formula & space group & system & theory & remark & result \\
\hline
Y4B3 & Pmmm & (100) facet & ML-r2SCAN & - & work function Φ 3.12 eV \\
Te-Sb-Ge-Se glass (12 at.% Sb, 6 at.% Ge and 6 at.% Se, balance Te) & - & - & ML-r²SCAN+rVV10 & a learned potential made the glass & E_form 0.06 eV atom⁻¹ \\